Machine-learning estimates, not calculations

ZrO2, Pt on interstitial sites in the +2 charge state, tetragonal by ML-predicted r2SCAN → migration barrier 2.23 eV
4H-SiC, gallium replacing a silicon atom next to iodine substituting for carbon by ML-HSE06 → binding energy (positive if they attract) (Ga_Si(-1) + I_C(0) → Ga_Si–I_C(-1)) 0.7 eV
α-quartz SiO2, Re_Si-Sn_Si complex by ML-predicted HSE06 (remark: shallow levels aren't counted) → +3/+2 charge-state transition energy above the VBM 0.63 eV
GaN, vacancy-mediated Mn_Ga (V_Ga partner) with charge +1, wurtzite by ML-predicted r2SCAN → migration barrier 2.63 eV